## Ti2Ni2O (P63/mmc)
ML-DFT (r2SCAN) results
compression modulus: 192 GPa